Estimates for ideal, clean interfaces

| Crystal | Theory | Remark | Result |
|---|---|---|---|
| orthorhombic Sr2Ge(001)/rhombohedral KBrO3(11-20) | ML-estimated r²SCAN+rVV10 | - | interface separation energy 1.08 J/m^2 |
| fcc Au(111)/orthorhombic PtSi(011) | ML-estimated r²SCAN+rVV10 | - | interface separation energy 2.4 J/m^2 |
| tetragonal Cr5B3(001)/Heusler Co2FeSi(100) | ML-estimated r²SCAN+rVV10 | - | interface separation energy 6.74 J/m^2 |
| cubic FeNi3(100)/orthorhombic NbB(010) | ML-estimated r²SCAN+rVV10 | - | interface separation energy 4.77 J/m^2 |
| fcc Co(111)/bcc Li(111) | ML-estimated r²SCAN+rVV10 | - | interface separation energy 2.13 J/m^2 |
| R-3m KTbS2(0001) on Pnma CaH2(001) | ML-estimated r²SCAN+rVV10 | - | interface separation energy 0.22 J/m^2 |
| bcc Nb(110)/orthorhombic BaPdS2(010) | ML-estimated r²SCAN+rVV10 | this method failed a lab check: work of separation | interface separation energy 2.34 J/m^2 |
| hexagonal SrP(10-10)/tetragonal AlInAs2(112) [zincblende (110)] | ML-estimated r²SCAN+rVV10 | - | interface separation energy 1.13 J/m^2 |
| cubic YPd3(111)/rhombohedral Bi(0001) | ML-estimated r²SCAN+rVV10 | - | interface separation energy 1.53 J/m^2 |
| tetragonal InGaP2(100) [zincblende (110)]/loellingite FeAs2(101) | ML-estimated r²SCAN+rVV10 | - | interface separation energy 1.36 J/m^2 |
| orthorhombic Sb2Se3(101)/cubic NaCl(110) | ML-estimated r²SCAN+rVV10 | - | interface separation energy 0.21 J/m^2 |
| Al3Sc(111) on YAlO3(010) (orthorhombic perovskite structure) | ML-estimated r²SCAN+rVV10 | this method failed a lab check: a work of adhesion's change between two substrates | work of interfacial separation per unit area 2.13 J/m^2 |
| tetragonal CrO2(110)/cubic SrMg(110) | ML-estimated r²SCAN+rVV10 | - | interface separation energy 3.05 J/m^2 |
| hexagonal MoN(10-11)/monoclinic LaTaO4(100) | ML-estimated r²SCAN+rVV10 | this method failed a lab check: work of separation | interface separation energy 2.35 J/m^2 |
| hexagonal Cd(0001)/orthorhombic Sr2PdO3(001) | ML-estimated r²SCAN+rVV10 | this method failed a lab check: work of separation | interface separation energy 0.66 J/m^2 |
| orthorhombic TiGe2(111)/rhombohedral Ba3Nb2O8(01-12) | ML-estimated r²SCAN+rVV10 | this method failed a lab check: work of separation | interface separation energy 0.72 J/m^2 |
| cubic LuRh2(100)/cubic Cs2TeBr6(100) | ML-estimated r²SCAN+rVV10 | this method failed a lab check: work of separation | interface separation energy 0.62 J/m^2 |
| C2/m Ni3Sn4(001) on R-3m KPrS2(10-14) | ML-estimated r²SCAN+rVV10 | this method failed a lab check: work of separation | interface separation energy 0.72 J/m^2 |
| tetragonal InBi(001)/cubic SrTe(100) | ML-estimated r²SCAN+rVV10 | this method failed a lab check: work of separation | interface separation energy 0.4 J/m^2 |
| hexagonal SrPd5(10-10)/cubic PbSe(100) | ML-estimated r²SCAN+rVV10 | this method failed a lab check: work of separation | interface separation energy 1.75 J/m^2 |
| TaN-terminated ε-Fe2N-type Ta2N(10−11) covered by Ga(010) | ML-estimated r²SCAN+rVV10 | this method has passed no lab check, and failed one on pairs that react | work of interfacial separation per unit area 2.31 J/m^2 |
| β-Mo2N(101)/orthorhombic Cu2SnTe3(010) | ML-estimated r²SCAN+rVV10 | - | interface separation energy 2.74 J/m^2 |
| hexagonal YGa2(0001)/cubic Nb3Sn(111) | ML-estimated r²SCAN+rVV10 | - | interface separation energy 3.5 J/m^2 |
| SiO2(101) (α-cristobalite type) covered by Li(110) | ML-estimated r²SCAN+rVV10 | this method failed a lab check: a work of adhesion's change between two substrates | work of interfacial separation per unit area 0.42 J/m^2 |